Predictions of a model fitted to DFT for possibly hypothetical materials (not calculations):

[ML-r2SCAN] CdAl2Se2S2 (No. 5): net magnetic moment = 0.000 μB/atom